Properties predicted by machine learning for known or invented materials (not first-principles results)

InTi–a-ZrO2 interface
functional: ML-DFT (r2SCAN)
remark: a learned potential made the glass; this method failed a lab check
effective workfunction Φ_eff: 3.83 eV

monolayer GaTe on Hf(0001)
functional: ML-r²SCAN+rVV10
unrelaxed W_sep: 1.83 J/m2